Within ML-RPBE, the (010) surface of Ru3SeS5 (Pmn21) is found to have a RPBE adsorption energy of C of 3.29 eV.

the junction between Al₀.₃₇₅In₀.₆₂₅P and GaSb₀.₁₈₇₅As₀.₈₁₂₅ on GaAs(001) was studied in ML-HSE06 with spin–orbit coupling (remark: this method failed a lab check), where its band offset VBM(In₀.₆₂₅Al₀.₃₇₅P) − VBM(GaAs₀.₈₁₂₅Sb₀.₁₈₇₅) equals -0.91 eV.